# Values estimated by a neural network for real and hypothetical materials

Q: What does ML-DFT-r2SCAN give for crystalline NbAlN2 on a ZrO2 substrate, with 7 O/nm² at the interface (remark: a learned potential made the glass)?
A: The unrelaxed work of separation is 5.05 J/m².

Q: What does ML-DFT-r2SCAN give for the (010) surface of In2B in Cmcm?
A: The work function is 4.03 eV.

Q: What does ML-DFT-r2SCAN give for a neutral V_S center in Ge3Ga2As2S2 in P63/mmc (S-rich conditions)?
A: The formation energy is 3.22 eV.

Q: What does ML-HSE06 + SOC give for the Zn0.3125Cd0.6875Se–MgS0.8125Se0.125Te0.0625 heterointerface, pseudomorphic on InP(110) (remark: this method failed a lab check)?
A: The hole barrier from the first layer into the second is 0.68 eV.

Task: estimate the ML-DFT-r2SCAN result for the (011) surface of MnU2N3 in Immm.
Answer: surface energy 1.81 J/m²

Q: What does ML-DFT-r2SCAN give for the W–Ti antisite pair in Ti5Si2P3W5 in P-62m (charge: 0)?
A: The energy to exchange two nearby atoms is 0.46 eV.

Q: What does ML-DFT-r2SCAN give for Cr4GaAgSe8 in P1 (calculated at 300 K)?
A: The isotopically pure lattice thermal conductivity is 3.6 W/(m K).

Q: What does ML-r2SCAN+rVV10 give for Pt (100) on Cu3Sn (100) (remark: this method failed a lab check)?
A: The work of separation is 4.08 J/m².

Task: estimate the ML-r2SCAN+rVV10 result for MoSr3O6 in C2/c.
Answer: formation energy -2.92 eV per atom

Q: What does ML-r2SCAN+U and HSE06 give for MoFeCaO4 in Pmc21?
A: The static dielectric constant is 20.0.

Task: estimate the ML-DFT-PBEsol result for Y3N2 in R-3m.
Answer: bulk modulus 100 GPa

Task: estimate the ML-DFT-r2SCAN result for Fe14Zn4TeO28 in I4122.
Answer: mean linear thermal expansion at 300 K 6.6 ppm/K

Task: estimate the ML-r2SCAN+rVV10 with HSE06 band edges result for R-3m CaGa2As2(10-14) on P-4m2 Si3Ge(110) [diamond structure (100)].
Answer: valence offset (film less substrate) 0.85 eV

Q: What does ML-r2SCAN+rVV10 with HSE06 band edges give for Ni (001) on a fluorite-type BaF2 (111) substrate?
A: The electron barrier is 3.23 eV.

Task: estimate the ML-DFT-r2SCAN result for In3Al2La in Cmmm.
Answer: shear modulus 26.5 GPa

Q: What does ML-DFT-r2SCAN give for an isolated Hf impurity in W (tungsten) in Im-3m?
A: The heat of solution from its element is -0.17 eV.